formula & space group & method & interband ε$_{2}$ at 2 eV \\
\hline
ZnInAgSn$_{2}$BPt$_{3}$ & P-62m & ML-r²SCAN & 19.2 \\
Ca2TmScGe4Pt4 & P-4m2 & ML-r²SCAN & 13.7 \\
SnCo$_{4}$ & I4/m & ML-r²SCAN & 16.0 \\
AgPt$_{3}$ & R-3m & ML-r²SCAN & 17.4 \\
Zn$_{4}$La$_{5}$Ge & P4/mmm & ML-r²SCAN & 21.5 \\
PtNiHf & P4/nmm & ML-r²SCAN & 23.0 \\
SnRh$_{2}$Y$_{5}$ & I4/mcm & ML-r²SCAN & 17.1 \\
Zr7Rh6 & R-3m & ML-r²SCAN & 25.0 \\
V2Sn3Pd10Pt2 & Amm2 & ML-r²SCAN & 26.1 \\
Ca2Zn15Al2 & R-3m & ML-r²SCAN & 41.0 \\
Al2Ir3B5 & P-3 & ML-r²SCAN & 14.1 \\
CaU3ZnTc15Au2 & P-3m1 & ML-r²SCAN & 33.2 \\
Pd$_{3}$Ce$_{2}$Ca & P4/mmm & ML-r²SCAN & 15.6 \\
GaCr$_{6}$As & R-3 & ML-r²SCAN+rVV10 & 19.3 \\
SnIn$_{6}$Ba$_{2}$B & R-3m & ML-r²SCAN & 22.8 \\
Sn$_{2}$GaPt$_{2}$IrY$_{3}$ & Amm2 & ML-r²SCAN & 16.2 \\
Bi$_{4}$Sn$_{2}$Ga$_{6}$Sr$_{21}$ & P2$_{1}$ & ML-r²SCAN & 13.7 \\
Al$_{2}$Mn$_{2}$YC & P4/mmm & ML-r²SCAN & 16.5 \\
La$_{6}$Mo$_{3}$Ti$_{2}$ & Cmmm & ML-r²SCAN & 25.0 \\
In$_{2}$La$_{2}$Ba & P4/mbm & ML-r²SCAN & 15.2 \\
Zn6Cu3Bi3Pd13 & Fdd2 & ML-r²SCAN & 19.0 \\
RhAl2Sn & Cmcm & ML-r²SCAN & 25.7 \\
Ga$_{9}$GeAs$_{2}$ & Pm-3m & ML-r²SCAN & 29.8 \\
ZnAu$_{3}$Rh & Cmcm & ML-r²SCAN & 18.9 \\